Machine-learning estimates, not calculations

Compound	Space group	Case	Functional	Remark	Result
SiGe, ordered as zinc blende (the real alloy is random)	-	vacancy on the Ge sublattice paired with interstitial Fe at nearest-neighbour distance	estimated HSE06	shallow levels aren't counted	transition level above valence band (0/-1) 0.42 eV
wurtzite AlN	-	Li on Al's site next to a vacancy of Al	estimated HSE06	shallow levels aren't counted	transition level for -2/-3 relative to the VBM 2.9 eV
MgO	Fm-3m	Re_Mg-Y_Mg complex	estimated HSE06	-	complex binding energy, Re_Mg(-1) + Y_Mg(0) → Re_Mg–Y_Mg(-1) 0.91 eV
cubic BN	-	1NN complex of the N monovacancy with the Li interstitial	ML-estimated HSE06	-	binding energy of the pair in charge state +2 0.34 eV